Machine-learning estimates for materials that may not exist.

ML-r²SCAN with hybrid band edges predicts that the GaN/amorphous La0.6Ta0.4O1.38N0.35 interface (remark: a learned potential made the glass; this method failed a lab check) has a conduction-band offset ΔEc (insulator relative to the semiconductor) of 1.4 eV. ML-DFT-r2SCAN gives ScHf3As4Ge4 in P-6m2 a ħω_p (r²SCAN) of 3.9 eV. ML-DFT-r2SCAN gives Mg2ZrTaN4 in P2/m a plasma energy ħω_p of 4.5 eV. ML-r²SCAN with HSE06's shift gives amorphous aluminum-antimony-selenium-sulfur (11 at.% Al, 22 at.% Sb, 26 at.% Se and 41 at.% S) (remark: a learned potential made the glass; this method failed a lab check) an estimated optical gap E_opt from Tauc extrapolation of 1.6 eV.